Output of a DFT surrogate for real and hypothetical materials (not simulated directly):

| Formula | Symmetry | System | Functional | Remark | Result |
|---|---|---|---|---|---|
| Ga5In3Li3(010) surface | Cm, monoclinic | - | ML-DFT (r2SCAN) | - | surface formation energy 0.6 J m⁻² |
| β-Ga2O3(100) contacted by Ti3Au | - | - | ML-DFT (r2SCAN) | - | interface energy E_int -3.3 J m⁻² |
| Cu5Se3 | P4_2/mnm, tetragonal | neutral selenium monovacancy, Se-rich | ML-r2SCAN+rVV10 | - | E_form 1.9 eV |
| Co(0001)/Ti-terminated orthorhombic perovskite-type CaTiO3(010) stack | - | - | ML-r2SCAN+rVV10 with HSE06 band edges | - | Schottky barrier to the conduction band 0.5 eV |
| interface of β-In0.5Al1.5O3 with β-Al0.25In0.25Ga1.5O3, strained to β-Ga2O3 (010) | - | - | an ML model of a dielectric-dependent hybrid + spin-orbit coupling | this method failed a lab check | hole barrier from β-Al1.5In0.5O3 into β-Al0.25In0.25Ga1.5O3 -0.2 eV |
| BAsO3 | R-3 | - | ML-r2SCAN+rVV10 | - | direction-averaged phonon thermal conductivity of the isotopically pure crystal at 300 K from the Boltzmann transport equation with r2SCAN 11 W m⁻¹ K⁻¹ |
| PdIn3La3Si2 | P-62m, hexagonal | - | ML-DFT (r2SCAN) | - | bulk modulus 72 GPa |
| amorphous Ge16Al5Se79 | - | - | ML-r2SCAN+D3 | a learned potential made the glass | estimated band gap excluding tail states 1.7 eV |